junction between InAlN (6.25% In) and AlGaN (6.25% Al) (substrate: GaN(10−10))
functional: ML-HSE06 + SOC
remark: this method failed a lab check
hole barrier from In0.0625Al0.9375N into Al0.0625Ga0.9375N: -0.5 eV

a-Ge0.9Nb0.1N1.95/1L WSe2 stack
functional: ML-r2SCAN with hybrid band edges
remark: a learned potential made the glass; this method failed a lab check
electron barrier height: 0.1 eV

NaNbO3/AgTaO3 on Ba0.5Pb0.5TiO3(001)
functional: an ML model of a dielectric-dependent hybrid + SOC
remark: this method failed a lab check
hole barrier from NaNbO3 into AgTaO3: -0.5 eV

ScNi2 on SiGe(001)
functional: ML-r2SCAN with HSE06 band edges
remark: this method failed a lab check
electron Schottky barrier: 0.4 eV

lithium magnesium lead selenide Li2MgPbSe4 in I-4
functional: ML-r2SCAN
modulus of elasticity in shear: 13 GPa

Y3GeC2 in P6_3/mmc
functional: ML-PBEsol
modulus of elasticity in shear: 56 GPa

strontium manganese hafnium sulfide SrMnHf2S6 in Pbcn, H at an interstitial site
functional: ML-HSE06
remark: further charges may be stable
(+1/0) level relative to the valence band maximum: 1.9 eV

Sr2Mg2NbSiSnN7 in P-1
functional: ML-r2SCAN
modulus of elasticity in shear: 58 GPa

In in I4/mmm, dilute W solute
functional: ML-r2SCAN
solution energy referenced to the solute's elemental chemical potential: 3.1 eV

Sb2S3 in P-3m1
functional: ML-r2SCAN+rVV10
modulus of elasticity in shear: 21 GPa

monolayer SnO on Ti3C2Cl2
functional: ML-r2SCAN+rVV10 with HSE06 band edges
remark: this method failed a lab check
electron Schottky barrier: 2.5 eV

Ba4Sr2Th6In3Co6 in P4/nmm
functional: ML-r2SCAN
estimated bandgap energy: 0.0 eV

actinium scandium oxide AcScO3 in Pm
functional: ML-HSE06
estimated bandgap energy: 5.6 eV

intermetallic ScAu in I-4m2
functional: ML-PBEsol
estimated bandgap energy: 0.0 eV

cadmium beryllium sulfide Cd4BeS5 in I-4
functional: ML-r2SCAN, quasi-harmonic to first order
r2SCAN-calculated average linear thermal expansivity at T = 300 K: 6 ppm/°C

intermetallic Ca2Cu5Zn12 in R-3m
functional: ML-r2SCAN
heat of formation: -0.2 eV/atom

YHf2InCoPb in Pm
functional: ML-r2SCAN
heat of formation: -0.3 eV/atom

intermetallic SrCoSn2 in Cmcm, (130) facet
functional: ML-RPBE
RPBE adsorption energy of C: 3.0 eV

Pm-3m Na3OCl(100) with an I4_1/amd YSi2(001) overlayer
functional: ML-r2SCAN+rVV10
remark: this method failed a lab check
work of separation: 1.6 J/m²

calcium vanadium oxide Ca2V2O7 in C2/c
functional: ML-r2SCAN+rVV10
estimated bandgap energy: 3.6 eV

intermetallic Ta4FeRh in P4/mcc, neutral missing Fe atom, iron chemical potential at its upper limit
functional: ML-r2SCANh
formation energy E_f: 2.6 eV

SrSc2O4 in Fd-3m
functional: ML-r2SCAN+rVV10
mean κ_lat at 300 K with no phonon–isotope scattering (r2SCAN phonon BTE): 8 W m-1 K-1

PdGeSeO2 in C2/m
functional: ML-r2SCAN+rVV10
average electron effective mass: 0.6 mₑ

junction between KPO3 and La0.5Bi0.5LuO3 (substrate: La0.5Bi0.5ScO3(001))
functional: an ML model of a dielectric-dependent hybrid + SOC
remark: this method failed a lab check
electron barrier from KPO3 into La0.5Bi0.5LuO3: 1.6 eV

lithium aluminum titanium oxide Li3AlTiO5 in Pna2_1
functional: ML-HSE06
estimated bandgap energy: 5.8 eV

lanthanum zinc oxide La2ZnO4 in I4/mmm, O vacancy diffusion, ion charge: -2, path: the easiest
functional: ML-r2SCAN on a learned potential's paths
diffusion barrier: 0.6 eV

lithium thallium manganese chloride LiTlMnCl6 in P312
functional: ML-r2SCAN+U+rVV10
hole effective mass: 2.1 mₑ

KPuO2(SiO3) in P63/mmc
functional: ML-r2SCAN
average electron effective mass: 7 mₑ

calcium palladium indium arsenide Ca2Pd6InAs in P4/nmm
functional: ML-r2SCAN
estimated bandgap energy: 0.0 eV

junction between AlGaP (87.5% Al) and In0.3125Al0.6875As0.3125P0.6875 (substrate: GaAs(001))
functional: ML-HSE06 + SOC
remark: this method failed a lab check
electron barrier from Al0.875Ga0.125P into In0.3125Al0.6875As0.3125P0.6875: 0.3 eV

hafnium carbide Hf11C8 in Fm-3
functional: ML-r2SCAN
heat of formation: -0.9 eV/atom

potassium manganese titanium sulfide K2MnTiS4 in Fddd
functional: ML-r2SCAN and r2SCAN+rVV10
εs: 9